Predictions of a model fitted to DFT for real and hypothetical materials

Calculations on CaZnIr2Co2Zr2 in P-4m2 with ML-r2SCAN meta-GGA yield a stiffness matrix element C11 of 211 GPa.
With ML-r²SCAN+rVV10 shifted to the HSE06 gap, we obtain for CaLaAgTeS2 in Cmcm a birefringence in the long-wavelength limit of 0.069.
Calculations on Sr5SeS4 in C2/m (temp. 300 K) with ML-r²SCAN+rVV10 yield an isochoric volumetric heat capacity of 1.42 MJ/(m³ K).
Calculations on TiLi2Se3 in C2/c (temp. 300 K) with ML-r2SCAN meta-GGA yield a phonon frequency at which cumulative κ_lat reaches 90% of the total of 156 cm⁻¹.
With ML-r2SCAN meta-GGA, we obtain for NpHfYCa2O9 in P-1 a valence band DOS mass of 5.1 m₀.
Calculations on CoZn6Sc4Ca4Ge in P-43m with ML-r2SCAN meta-GGA yield an avg. Im ε_inter for λ from 800 to 2500 nm of 33.9.
Calculations on AlAgSiSe4 in I-4 with ML-r²SCAN+rVV10 shifted to the HSE06 gap yield a refractive-index anisotropy at 589 nm of 0.040.
Calculations on amorphous 57TiO2·43ZrO2 with ML-r²SCAN+rVV10 (remark: a learned potential made the glass) yield a mean number of nearest neighbours around a cation of 6.11.